Surrogate-model predictions for possibly hypothetical materials (not simulated directly):

Within ML-r2SCAN with HSE06 band edges, interstitial Te in RbInHS2O8 (space group P21/c) (in the growth that favours it most) (remark: further charges may be stable) is found to have a formation energy with Fermi level in mid gap of 2.90 eV.